formula	symmetry	system	functional	remark	result
Ca2Sr2Ba2RbH5S4	I4/mmm, no. 139	-	ML-HSE06 hybrid DFT	-	estimated electronic band gap 3.36 eV
InNiCdO4	Imma, no. 74	-	ML-r2SCAN+U	-	shear modulus 42.2 GPa
Pmn21 Cu2CdSiSe4(010) on I4/mmm KAgO(110)	-	-	ML-r2SCAN+rVV10 with HSE06 band edges	-	valence-band edge of Cu2CdSiSe4 above that of KAgO 0.12 eV
La3PS6(100) slab	Cmc2_1, no. 36	-	ML-r2SCAN meta-GGA	-	IP 4.95 eV
Mn5Ge3(321) slab	I4/mcm, no. 140	-	ML-r2SCAN meta-GGA	-	vacuum work function 4.31 eV
In0.25Ga0.75As0.8125Sb0.1875/GaAs1−xSbx (x = 0.625) heterojunction, (001) orientation, at the in-plane lattice constant of Si	-	-	ML-HSE06+SOC	this method failed a lab check	valence-band edge of In0.25Ga0.75As0.8125Sb0.1875 above that of GaAs0.375Sb0.625 -0.39 eV
Na2LaLi(AlO3)2	P21/c	-	ML-HSE06 hybrid DFT	-	estimated electronic band gap 5.53 eV
AgNbO3/SrZrxHf1−xO3 (x = 0.75) heterojunction, (001) orientation, at the in-plane lattice constant of Ba0.5Pb0.5Hf0.75Ge0.25O3	-	-	an ML model of a dielectric-dependent hybrid+SOC	this method failed a lab check	valence-band edge of AgNbO3 above that of SrZr0.75Hf0.25O3 1.23 eV
SrSb2S4	Cmcm, no. 63	-	ML-r2SCAN+rVV10	-	effective mass (holes) 0.39 m_e
CuPbF6	P-1	-	ML-r2SCAN and HSE06	-	static dielectric constant 6.6
NbVGeC	P-3m1	(0001) surface	ML-DFT (PBEsol)	-	surface energy σ 2.39 J m-2
Fe3Au3Pd2	R-3m	-	ML-r2SCAN meta-GGA	-	formation enthalpy -0.02 eV/atom
Ba2PaP3	C2/m	Pa and Ba on each other's sites, charge: 0	ML-r2SCAN meta-GGA	-	defect formation energy E_form of a closely spaced antisite pair 1.58 eV
La2Si4CN6	P2_1/c, no. 14	-	ML-r2SCAN meta-GGA	-	CBM effective mass 3.0 m_e
amorphous Si36Ge23S14Se27	-	-	ML-r2SCAN+rVV10	a learned potential made the glass	density 3.49 g/cc
amorphous P0.47Bi0.39Ga0.14O1.97	-	-	ML-r2SCAN+rVV10	a learned potential made the glass	density 5.56 g/cc
In0.25Al0.375Ga0.375N/In0.125Al0.375Ga0.5N heterojunction, (0001) orientation, at the in-plane lattice constant of AlN	-	-	ML-HSE06+SOC	this method failed a lab check	valence-band edge of In0.25Al0.375Ga0.375N above that of In0.125Al0.375Ga0.5N 0.14 eV
amorphous Ta0.12B0.21N0.67	-	-	ML-r2SCAN meta-GGA	a learned potential made the glass; the modulus is about 15% above a fully relaxed glass's	Young's modulus 116 GPa
RhSc3S6	R-3, no. 148	-	ML-r2SCAN meta-GGA	without LO-TO splitting	maximum zone-center phonon frequency (no LO-TO splitting) 376 cm^-1
Cu12Al2HfBaS12	P1, no. 1	Mn_Hf center, at the chemical potential limit most favorable to the defect	ML-r2SCAN+rVV10 with HSE06 band edges	further charges may be stable	E_form (E_F at midgap) -0.09 eV
BaRh2Ge4S6	Pbca	(010) surface, from the bulk band edges	ML-r2SCAN meta-GGA	-	IP 2.30 eV
Co16MnNb15Ge12Si4	I-43m, no. 217	-	ML-r2SCAN meta-GGA	-	compression modulus 199 GPa
BaMo2P4O14	P2_1/m, no. 11	-	ML-r2SCAN+U	-	shear modulus 36.4 GPa
ZnMg2S3	Cc, no. 9	Al_Mg center	ML-HSE06 hybrid DFT	further charges may be stable	(+/0) CTL above the VBM 3.99 eV